Surrogate-model predictions

Diffusion of the Cr_C-Va_C complex in 3C-silicon carbide (F-43m, no. 216) (q = -2) was studied in ML-predicted HSE06, where its migration barrier equals 4.96 eV. Within ML-HSE06, Ba on Hf's site next to Ta on Hf's site in HfO2 (Pca21) is found to have an Eb (positive means attraction) for EF = Ev + Eg/2 of 0.61 eV. Within estimated HSE06, the W_Al–Sc_Al complex in corundum (alumina) is found to have an Eb (positive means attraction) for p-type limit, EF = Ev of -0.12 eV.